Machine-learning estimates, not calculations

ML-r2SCAN+rVV10 gives F-43m VFeSb(110) on Fm-3m PbF2(110) a work of interfacial separation of 1.18 J m-2.

ML-r2SCAN+rVV10 gives TiN(001) deposited on PtCoO2(01−12) (remark: this method has passed no lab check, and failed one on pairs that react) a work of separation (WoS) of 1.99 J m-2.

ML-r2SCAN+rVV10 gives Ni(001) deposited on PbWO4(101) (remark: this method failed a lab check: a work of adhesion's change between two substrates) a work of separation (WoS) of 1.02 J m-2.

ML-r2SCAN+rVV10 gives Pm-3m Mg3NF3(100) on F-43m GaSb(100) a work of interfacial separation of 1.03 J m-2.

ML-r2SCAN+rVV10 gives Pnma TiB(001) on Pm-3m LuPd(100) a work of interfacial separation of 3.8 J m-2.

ML-r2SCAN+rVV10 predicts that cubic InTe(111) deposited on cubic BeSe(110) (remark: this method failed a lab check: work of separation) has a work of interfacial separation of 0.36 J m-2.

ML-r2SCAN+rVV10 gives Cmc21 WP2(010) on I41/amd Mo2N(001) a work of interfacial separation of 2.24 J m-2.

ML-r2SCAN+rVV10 predicts that tetragonal PbBrF(001) deposited on rhombohedral LaCuO2(01-12) has a work of interfacial separation of 0.33 J m-2.